Sn₃Al₃La₂ (No. 47)
functional: ML-r2SCAN
incompressibility: 62 GPa

NiF2 (P31c), O on F's site
functional: ML-r2SCAN
remark: further charges may be stable
E(−/0) - E_VBM: 3.13 eV

P-4m2 Si3Ge(112) [diamond structure (110)] on Pmc21 AlGaN2(100) [wurtzite (11-20)]
functional: ML-r²SCAN+rVV10 with HSE06 band edges
valence-band edge of Si₃Ge above that of AlGaN₂: 2.45 eV

C₁₀H₁₂ClNO₃ (No. 4), at 300 K
functional: ML-r2SCAN
lattice thermal conductivity κ_pure of isotopically pure material: 1.26 W/mK

C₃H₆AuIN₂S (No. 14), C monovacancy (V(C)), in the growth that favours it most
functional: ML-r²SCAN with HSE06 band edges
remark: further charges may be stable
E_form (E_F at midgap): 1.68 eV

Na3PdH5 (P4/mbm)
functional: ML-r2SCAN
static dielectric constant ε_0: 10.7

Sc7CrS5 (Cmcm), neutral S vacancy, S-rich
functional: ML-r2SCAN
defect formation enthalpy ΔH_f: 4.53 eV

a-HfO₂ with a crystalline CuIr overlayer, with 7 interfacial O atoms per nm²
functional: ML-r2SCAN
remark: a learned potential made the glass; this method failed a lab check
effective work function: 5.99 eV

Na4Mo6OsO12 (P-1)
functional: ML-r²SCAN+rVV10
predicted band gap E_g: 0.95 eV

Hf₂Ga₃–Si(001) interface
functional: ML-r2SCAN
interfacial energy γ: 0.85 J/m2

Zr-B-Fe amorphous alloy (19 at.% B and 14 at.% Fe, balance Zr)
functional: ML-r2SCAN
remark: a learned potential made the glass; the modulus is about 15% above a fully relaxed glass's
modulus of elasticity: 88 GPa

a-Al₂O₃ with an AlIr overlayer, with 2 interfacial O atoms per nm²
functional: ML-r2SCAN
remark: a learned potential made the glass; this method failed a lab check
effective work function: 4.63 eV

a-ZrO₂ with a Zr₃Nb overlayer
functional: ML-r2SCAN
remark: a learned potential made the glass; this method failed a lab check
effective work function: 3.73 eV

a-Se-Te-Si (22 at.% Te and 9 at.% Si, balance Se)
functional: an ML model of a learned potential
density (d): 4.30 g cm⁻³

Ni₃Si–AlGaN₂(0001) interface
functional: ML-r²SCAN with HSE06 band edges
remark: this method failed a lab check
Φ_Bn: 2.19 eV

In₃Co₁₀Ir (No. 36)
functional: ML-r2SCAN
G-modulus: 51 GPa